In0.5Al0.5As/Al0.5625Ga0.4375Sb on InAs(001) by ML-HSE06 + SOC (remark: this method failed a lab check) -> valence band step from Al0.5625Ga0.4375Sb to In0.5Al0.5As -0.54 eV
HgCuGa2Te2Se2 (C2), evaluated at temperature T = 300 K by ML-r2SCAN+rVV10 -> phonon thermal conductivity of the isotopically pure crystal 1.32 W/(m K)
Ti6Pd2Au (I4/mmm), (1 0 7)-oriented surface by ML-DFT-r2SCAN -> γ_surf 1.96 J/m^2
lanthanum scandate–Ba0.5Pb0.5Zr0.5Sn0.5O3 heterointerface (substrate: SrTiO3(001)) by an ML model of a dielectric-dependent hybrid + SOC (remark: this method failed a lab check) -> conduction band step from LaScO3 to Ba0.5Pb0.5Zr0.5Sn0.5O3 -1.77 eV
Cr3Rh4Ga (I4/mmm) by ML-DFT-r2SCAN -> bare plasma frequency ω_pl 3.16 eV
SrLa3SbSe4 (P-1) by ML-DD-r2SCANH with spin-orbit coupling -> estimated band gap 1.31 eV
Zr21Ge20 (P21), (0 1 0)-oriented surface by ML-DFT-r2SCAN -> γ_surf 1.50 J/m^2
diamond(100) contacted by RhPb2 by ML-r2SCAN with HSE06 band edges (remark: this method failed a lab check) -> Schottky barrier height for electrons 4.39 eV